Machine-learning estimates, not calculations

formula & method & remark & interfacial work of separation [J m-2] \\
\hline
tetragonal LaCuOS(102)/orthorhombic LaScO$_{3}$(100) junction & ML-r2SCAN+rVV10 & - & 1.05 \\
cubic HfN(100)/PbFCl-type BaHCl(001) junction & ML-r2SCAN+rVV10 & this method failed a lab check: work of separation & 0.72 \\
orthorhombic Ru$_{5}$Si$_{3}$(010)/perovskite GdScO$_{3}$(100) junction & ML-r2SCAN+rVV10 & this method failed a lab check: work of separation & 2.25 \\
F-43m BeTe(110) on R-3c AlF3(10-14) & ML-r2SCAN+rVV10 & - & 0.79 \\
orthorhombic SrHfO$_{3}$(010)/tetragonal BiOI(001) junction & ML-r2SCAN+rVV10 & - & 0.49 \\
hexagonal WC(10$\bar{1}$0)/tetragonal XeF$_{2}$(101) junction & ML-r2SCAN+rVV10 & this method failed a lab check: work of separation & 0.51 \\
rhombohedral Ti$_{5}$Al$_{2}$C$_{3}$(0001)/hexagonal Ti$_{2}$AlC(0001) junction & ML-r2SCAN+rVV10 & - & 4.64 \\
Ca(111)/Ta$_{2}$Si(112) & ML-r2SCAN+rVV10 & this method has passed no lab check, and failed one on pairs that react & 2.31 \\
β′-TaRu(101)/L12 ScRh$_{3}$(110) junction & ML-r2SCAN+rVV10 & - & 5.04 \\
Pm-3n Nb3Sn(111) on P63/mmc Zr2InN(0001) & ML-r2SCAN+rVV10 & - & 3.46 \\
tetragonal CuBSe$_{2}$(110)/monoclinic Al$_{2}$Ge$_{2}$O$_{7}$(100) junction & ML-r2SCAN+rVV10 & - & 0.51 \\
P63/mmc MnBi(10-10) on P63/mmc Pt2B(0001) & ML-r2SCAN+rVV10 & - & 2.37 \\
AlB2-type YSi$_{2}$(10$\bar{1}$1)/orthorhombic HfTe$_{5}$(021) junction & ML-r2SCAN+rVV10 & - & 0.8 \\
oP$_{10}$-CrB$_{4}$(100)/cubic CsAu(110) junction & ML-r2SCAN+rVV10 & this method failed a lab check: work of separation & 1.25 \\
β-Ta$_{2}$N(10$\bar{1}$0)/orthorhombic AlInN$_{2}$(010) [wurtzite (10-10)] junction & ML-r2SCAN+rVV10 & this method failed a lab check: work of separation & 3.25 \\
cubic YB$_{6}$(110)/hexagonal SrIn$_{2}$P$_{2}$(10$\bar{1}$0) junction & ML-r2SCAN+rVV10 & this method failed a lab check: work of separation & 1.11 \\